Neural-network predictions for materials that may not exist (not calculations)

With ML-G0W0 with spin-orbit coupling, we obtain for AgCd2GaSe4 (I-42m) a predicted band gap of 1.49 eV.
With ML-r2SCAN+rVV10, we obtain for a (100)-oriented surface of Y3KO5 (Pnma, no. 62) a surface energy of 0.98 J/m2.